# Approximate values from a learned model

Crystal  Functional  Remark  per-atom formation energy [eV per atom]
amorphous (Ta₂O₅)₀.₄₆₉(SrO)₀.₄₃₈(B₂O₃)₀.₀₉₄  ML-r²SCAN+rVV10  a learned potential made the glass  -3.11